# Learned estimates of DFT results for known or invented materials

| Formula | Theory | Remark | Result |
|---|---|---|---|
| Si0.1875Sn0.8125/ZnS0.5Te0.5 on Si(001) | ML-HSE06+SOC | this method failed a lab check | ΔEv (Si₀.₁₈₇₅Sn₀.₈₁₂₅ relative to ZnS₀.₅Te₀.₅) 1.19 eV |
| InAs₀.₄₃₇₅P₀.₅₆₂₅–In₀.₈₇₅Ga₀.₁₂₅As₀.₄₃₇₅P₀.₅₆₂₅ heterointerface (substrate: GaAs(110)) | ML-HSE06+SOC | this method failed a lab check | ΔEv (InAs₀.₄₃₇₅P₀.₅₆₂₅ relative to In₀.₈₇₅Ga₀.₁₂₅As₀.₄₃₇₅P₀.₅₆₂₅) 0.05 eV |
| Al₀.₅Ga₀.₅Sb–In₀.₄₃₇₅Al₀.₅₆₂₅Sb heterointerface (substrate: InP(001)) | ML-HSE06+SOC | this method failed a lab check | ΔEv (Al₀.₅Ga₀.₅Sb relative to In₀.₄₃₇₅Al₀.₅₆₂₅Sb) -0.09 eV |
| Ge0.90625Sn0.09375/Si0.5625Ge0.4375 on Ge0.9Sn0.1(001) | ML-HSE06+SOC | this method failed a lab check | ΔEv (Ge₀.₉₀₆₂₅Sn₀.₀₉₃₇₅ relative to Si₀.₅₆₂₅Ge₀.₄₃₇₅) 0.31 eV |
| Al0.625Ga0.375As/Si on Si0.625Ge0.375(001) | ML-HSE06+SOC | this method failed a lab check | ΔEv (Al₀.₆₂₅Ga₀.₃₇₅As relative to Si) 0.02 eV |
| Si₀.₁₂₅Ge₀.₈₇₅–Si₀.₉₃₇₅Sn₀.₀₆₂₅ heterointerface (substrate: GaAs(110)) | ML-HSE06+SOC | this method failed a lab check | ΔEv (Si₀.₁₂₅Ge₀.₈₇₅ relative to Si₀.₉₃₇₅Sn₀.₀₆₂₅) 0.42 eV |
| In₀.₉₃₇₅Al₀.₀₆₂₅As₀.₅P₀.₅–InAs₀.₃₇₅P₀.₆₂₅ heterointerface (substrate: InP(001)) | ML-HSE06+SOC | this method failed a lab check | ΔEv (In₀.₉₃₇₅Al₀.₀₆₂₅As₀.₅P₀.₅ relative to InAs₀.₃₇₅P₀.₆₂₅) 0.02 eV |
| indium arsenide–Hg₀.₃₁₂₅Cd₀.₅₆₂₅Mg₀.₁₂₅S heterointerface (substrate: InP(001)) | ML-HSE06+SOC | this method failed a lab check | ΔEv (InAs relative to Hg₀.₃₁₂₅Cd₀.₅₆₂₅Mg₀.₁₂₅S) 1.25 eV |
| In₀.₅₆₂₅Al₀.₄₃₇₅P–In₀.₂₅Ga₀.₇₅As₀.₆₂₅P₀.₃₇₅ heterointerface (substrate: Si₀.₂₅Ge₀.₇₅(110)) | ML-HSE06+SOC | this method failed a lab check | ΔEv (In₀.₅₆₂₅Al₀.₄₃₇₅P relative to In₀.₂₅Ga₀.₇₅As₀.₆₂₅P₀.₃₇₅) -0.58 eV |
| In0.9375Ga0.0625As/AlAs0.375Sb0.625 on InP(001) | ML-HSE06+SOC | this method failed a lab check | ΔEv (In₀.₉₃₇₅Ga₀.₀₆₂₅As relative to AlAs₀.₃₇₅Sb₀.₆₂₅) -0.01 eV |
| In₀.₄₃₇₅Ga₀.₅₆₂₅As₀.₄₃₇₅Sb₀.₅₆₂₅–AlAs₀.₃₁₂₅Sb₀.₆₈₇₅ heterointerface (substrate: InP(001)) | ML-HSE06+SOC | this method failed a lab check | ΔEv (In₀.₄₃₇₅Ga₀.₅₆₂₅As₀.₄₃₇₅Sb₀.₅₆₂₅ relative to AlAs₀.₃₁₂₅Sb₀.₆₈₇₅) 0.46 eV |
| Al₀.₀₆₂₅Ga₀.₉₃₇₅N–In₀.₃₁₂₅Al₀.₄₃₇₅Ga₀.₂₅N heterointerface (substrate: AlN(101̄0)) | ML-HSE06+SOC | this method failed a lab check | ΔEv (Al₀.₀₆₂₅Ga₀.₉₃₇₅N relative to In₀.₃₁₂₅Al₀.₄₃₇₅Ga₀.₂₅N) -0.17 eV |
| germanium–In₀.₁₂₅Ga₀.₈₇₅As₀.₄₃₇₅P₀.₅₆₂₅ heterointerface (substrate: GaAs(001)) | ML-HSE06+SOC | this method failed a lab check | ΔEv (Ge relative to In₀.₁₂₅Ga₀.₈₇₅As₀.₄₃₇₅P₀.₅₆₂₅) 0.75 eV |
| magnesium sulfide–GaAs₀.₈₁₂₅Sb₀.₁₈₇₅ heterointerface (substrate: In₀.₆₂₅Ga₀.₃₇₅P(001)) | ML-HSE06+SOC | this method failed a lab check | ΔEv (MgS relative to GaAs₀.₈₁₂₅Sb₀.₁₈₇₅) -2.48 eV |
| Al₀.₁₂₅Ga₀.₈₇₅N–In₀.₀₆₂₅Al₀.₃₁₂₅Ga₀.₆₂₅N heterointerface (substrate: GaN(0001)) | ML-HSE06+SOC | this method failed a lab check | ΔEv (Al₀.₁₂₅Ga₀.₈₇₅N relative to In₀.₀₆₂₅Al₀.₃₁₂₅Ga₀.₆₂₅N) 0.04 eV |
| In₀.₃₇₅Al₀.₆₂₅As–GaAs₀.₉₃₇₅P₀.₀₆₂₅ heterointerface (substrate: GaAs(110)) | ML-HSE06+SOC | this method failed a lab check | ΔEv (In₀.₃₇₅Al₀.₆₂₅As relative to GaAs₀.₉₃₇₅P₀.₀₆₂₅) -0.11 eV |